| crystal | space group | case | method | remark | result |
|---|---|---|---|---|---|
| AlP₀.₆₂₅As₀.₃₇₅/AlP₀.₃₁₂₅As₀.₆₈₇₅, pseudomorphic on In₀.₂₅Al₀.₇₅P(001) | - | - | ML-HSE06 + SOC | this method failed a lab check | E_v(first layer) - E_v(second layer) -0.2 eV |
| WMoB | Fmmm | - | ML-DFT (r2SCAN) | - | formation energy per atom -0.3 eV/atom |
| La₃BO₆ | Cmc2₁ | Zr-for-La substitution | ML-DD-RSH-CAM | further charges may be stable | (0/+) level relative to the valence band maximum 6.1 eV |
| Ca0.5Pb0.5Zr0.5Hf0.5O3/PbHf0.5Ti0.5O3 on SrTiO3(001) | - | - | an ML model of a dielectric-dependent hybrid + SOC | this method failed a lab check | E_c(second layer) - E_c(first layer) -1.5 eV |
| ordered MgS₀.₈₇₅Se₀.₁₂₅ | F4̄3m | S self-interstitial | ML-r²SCAN+rVV10 with HSE06 band edges | further charges may be stable | (0/+) level relative to the valence band maximum 0.6 eV |
| Ba3(YO3)Sb | P63/mmc | Sb vacancy, in the growth that favours it most | ML-r²SCAN with HSE06 band edges | further charges may be stable | formation energy with the Fermi level at midgap 0.1 eV |
| BaSbSe₃ | Pm3̄m | - | ML-hybrid DFT (HSE06) | - | predicted bandgap 0.0 eV |
| Ge₀.₇₄Sc₀.₂₂Y₀.₀₄O₁.₇₀₇N₀.₁₀₉ glass | - | - | ML-hybrid DFT (HSE06) | a learned potential made the glass | predicted E_gap (incl. tail states) 4.3 eV |